Ag3Ge (Fm-3m), (110) surface / ML-r2SCAN / average surface stress (f$_{xx}$ + f$_{yy}$)/2 (positive in tension): 1.72 N/m
Ca3AsCl3 (Pm-3m), (110) surface / ML-r2SCAN+rVV10 / average surface stress (f$_{xx}$ + f$_{yy}$)/2 (positive in tension): 0.23 N/m
Y$_2$GaSi (#11), (101) slab / ML-r2SCAN / average surface stress (f$_{xx}$ + f$_{yy}$)/2 (positive in tension): 0.96 N/m
CsNa7Bi8F32 (R3m), (11-20) surface / ML-r2SCAN / average surface stress (f$_{xx}$ + f$_{yy}$)/2 (positive in tension): 0.17 N/m
Li$_9$Mn$_3$Mo$_3$PbO$_{13}$ (#221), (110) slab / ML-r2SCAN / average surface stress (f$_{xx}$ + f$_{yy}$)/2 (positive in tension): 0.80 N/m
Ga$_2$GeS$_4$ (#66), (001) slab / ML-r2SCAN / average surface stress (f$_{xx}$ + f$_{yy}$)/2 (positive in tension): -0.03 N/m
NaCuAgO$_3$ (#59), (001) slab / ML-r2SCAN / average surface stress (f$_{xx}$ + f$_{yy}$)/2 (positive in tension): -0.03 N/m
CaPt$_4$Ag (#216), (100) slab / ML-r2SCAN / average surface stress (f$_{xx}$ + f$_{yy}$)/2 (positive in tension): 1.39 N/m